Estimated by a model fitted to DFT

Task: estimate the ML-predicted r2SCAN+rVV10 result for P6_222 NbGe2(0001)/P6_3/mmc C(0001).
Answer: W_sep 0.5 J m-2

Q: What does ML-predicted r2SCAN+rVV10 give for Ama2 Sr2SnS4(010)/Pn-3m Cu2O(110)?
A: The W_sep is 1.4 J m-2.

Task: estimate the ML-predicted r2SCAN+rVV10 result for Fm-3m NdSe(100)/Fm-3m Pd(111).
Answer: W_sep 2.9 J m-2

Q: What does ML-predicted r2SCAN+rVV10 give for R-3c ScBO3(10-14)/P3_221 SiO2(10-10)?
A: The W_sep is 2.7 J m-2.

Task: estimate the ML-predicted r2SCAN+rVV10 result for R-3m Sb2Te2Se(0001)/F-43m BeSe(110).
Answer: W_sep 0.2 J m-2

Q: What does ML-predicted r2SCAN+rVV10 give for Fm-3m Yb(111)/P-4m2 Si3Ge(110) [diamond structure (100)] (remark: this method failed a lab check: work of separation)?
A: The W_sep is 2.3 J m-2.

Task: estimate the ML-predicted r2SCAN+rVV10 result for P6_3/mmc Hf(10-10)/Pnnm OsP2(010) (remark: this method failed a lab check: work of separation).
Answer: W_sep 3.8 J m-2

Q: What does ML-predicted r2SCAN+rVV10 give for Fm-3m Co(111) on Fd-3m PrMg2(111)?
A: The W_sep is 3.1 J m-2.

Q: What does ML-predicted r2SCAN+rVV10 give for P4_2/mnm MoO2(001)/Pm-3m ErMg(100)?
A: The W_sep is 3.9 J m-2.

Task: estimate the ML-predicted r2SCAN+rVV10 result for Fm-3m PtIn2(110)/I4_1md NbAs(001).
Answer: W_sep 3.1 J m-2

Q: What does ML-predicted r2SCAN+rVV10 give for F-43m ZnSe(110)/P6_3/mmc Al5C3N(0001)?
A: The W_sep is 0.4 J m-2.

Task: estimate the ML-predicted r2SCAN+rVV10 result for Fm-3m LaSe(100)/Fd-3m Fe3O4(111).
Answer: W_sep 2.2 J m-2

Q: What does ML-predicted r2SCAN+rVV10 give for Pm-3m NbIr3(110)/Pnnm FeSe2(101) (remark: this method failed a lab check: work of separation)?
A: The W_sep is 2.6 J m-2.

Task: estimate the ML-predicted r2SCAN+rVV10 result for Pm-3m ScPt3(100)/Cmme Pb2OClF(010) (remark: this method failed a lab check: work of separation).
Answer: W_sep 0.9 J m-2

Q: What does ML-predicted r2SCAN+rVV10 give for Immm Ti3B4(001) on F-43m ZnS(110) (remark: this method failed a lab check: work of separation)?
A: The W_sep is 1.7 J m-2.

Task: estimate the ML-predicted r2SCAN+rVV10 result for I4/mmm WSi2(001) on F-43m CuI(100) (remark: this method failed a lab check: work of separation).
Answer: W_sep 1 J m-2